# ML estimates for real and hypothetical materials (not simulated directly)

ML-HSE06 predicts that Ca6In2SiSnO11 (P63/mmc) has a high-frequency relative permittivity of 3.91. ML-r²SCAN predicts that NaMoAsO6 (P42nm) has a r2SCAN electronic dielectric constant of 5.21. ML-HSE06 predicts that NaSeO4 (C2/c) has a high-frequency relative permittivity of 2.43. ML-HSE06 gives BaSe4O13 (C2/c) a high-frequency relative permittivity of 2.71. ML-r²SCAN predicts that Ra2GaNbO6 (radium gallium niobium oxide) (Fm-3m) has a high-frequency relative permittivity of 4.85. ML-HSE06 predicts that Ca2Fe3Mo3O14 (calcium iron molybdenum oxide) (Imm2) has a high-frequency relative permittivity of 4.72. ML-HSE06 gives TbTeCl (P4/nmm) a high-frequency relative permittivity of 7.80. ML-r²SCAN gives Mg2Sn2Au2O9 (magnesium tin gold oxide) (P-1) a high-frequency relative permittivity of 4.51. ML-HSE06 predicts that Hf3Ta6Ti2V9O30 (Cmc21) has a high-frequency relative permittivity of 5.71. ML-HSE06, on the structure from r2SCAN gives SrO2·8H2O (P2/c) an ε∞ (HSE06) of 2.24. ML-r2SCAN+U and HSE06 predicts that Ca2FeH6 (Fm-3m) has a high-frequency relative permittivity of 3.88. ML-HSE06 predicts that Ba3LaYS6 (R-3c) has a high-frequency relative permittivity of 5.01.